The numbers that follow are not calculations or measurements: all are machine-learned estimates of what the specified method would give. Some random noise has been added.

Turning to V3Ge (relaxed from COD 1538974) on Si(110) with an interstitial fluorine atom at the interface (remark: an idealized interface), the ML-estimated r²SCAN interface segregation energy amounts to -1.61 eV.
With exchange and correlation described by ML-estimated r²SCAN, the solute segregation energy (energy with the dopant at its preferred interface site less that with it in the semiconductor) for an interface between ScB2 and SiGe(001) containing interstitial zinc (remark: an idealized interface) is -2.4 eV.
As for a substitutional arsenic atom where Ga meets SiGe(001) (remark: an idealized interface), the energy of segregation (dopant at the optimal interface site minus dopant in the semiconductor) with ML-estimated r²SCAN comes out at -1.34 eV.
For RuO2 on Ge(001) with a single magnesium atom replacing Ge at the interface (remark: an idealized interface), the ML-estimated r²SCAN interface segregation energy is -4.2 eV.
The ML-estimated r²SCAN prediction for the segregation energy (energy change on moving the dopant from inside the semiconductor to its most stable interface site) of carbon at a site normally held by Si sitting between the RhBi film and the Si(001) surface (remark: an idealized interface) is -0.1 eV.
In the ML-estimated r²SCAN description of an extra iron atom between lattice sites at the interface of PdCu3 on Si(111) (remark: an idealized interface), the minimum segregation energy (interface minus semiconductor interior, at the most favourable site) is -2.2 eV.
With the ML-estimated r²SCAN functional, the segregation energy per atom (most stable interface position minus a position inside the semiconductor) for a single nitrogen interstitial placed at the Cr3Ga-on-Si(110) interface (remark: an idealized interface) works out to -1.7 eV.
